| compound | symmetry | system | functional | remark | result |
|---|---|---|---|---|---|
| MgCu₂GeSe₂S₂ | P3c1, No. 158 | - | ML-r²SCANh | - | electronic permittivity 7.35 |
| Ce2Al2Co2Si2B | P4 | - | ML-r²SCAN | - | bulk modulus 111 GPa |
| As2Pd7AuS14 | P-3m1 | - | ML-PBEsol + SOC | - | resistivity at 300 K 85 μΩ cm |
| a-La₀.₅In₀.₅O₁.₅N₀.₁₇/1L-MoTe₂ interface | - | - | ML-r²SCAN with hybrid band edges | a learned potential made the glass; this method failed a lab check | electron barrier 1.27 eV |
| LaIr₃In₂ | P6/mmm, No. 191 | - | ML-r²SCAN | - | estimated band gap 0.00 eV |
| Mg2Pd3Zn | P63/mmc | - | ML-r²SCAN | - | plasma frequency 5.24 eV |
| amorphous Lu0.6Si0.4O1.7 on monolayer MoS2 | - | - | ML-r²SCAN with hybrid band edges | a learned potential made the glass; this method failed a lab check | electron barrier 2.97 eV |
| KNbO₃–AgTa₀.₅Nb₀.₅O₃ heterointerface, coherently strained to (001)-oriented PrScO₃ | - | - | an ML model of a dielectric-dependent hybrid + SOC | this method failed a lab check | hole barrier from the first layer into the second -0.46 eV |
| InCeCu₂Ga₂ | P-3m1, No. 164 | - | ML-r²SCAN | - | shear modulus 46.7 GPa |
| Sc₄Co₇As₆(211) slab | Im-3m, No. 229 | - | ML-r²SCAN | - | work function 3.89 eV |
| La₂O₃ | Ia-3, No. 206 | Laᵢ migration, ion charge: 2, path: the easiest | ML-HSE06 on a learned potential's paths | - | migration barrier 1.10 eV |
| BaMgWF7 | P21/c | - | ML-r²SCAN+U | - | hole mass 31.8 m_e |
| Ta3V on amorphous ZrO2 | - | - | ML-r²SCAN | a learned potential made the glass | unrelaxed work of separation 3.79 J/m² |
| crystalline NbScN₂ deposited on a-SiO₂ | - | - | ML-r²SCAN | a learned potential made the glass | unrelaxed work of separation 1.10 J/m² |
| Ni₆TiS₈ | Cmcm, No. 63 | - | ML-HSE | - | formation energy -0.71 eV per atom |
| LiMn₄Cr₂Bi₅ | R3, No. 146 | - | ML-r²SCAN | - | estimated band gap 0.00 eV |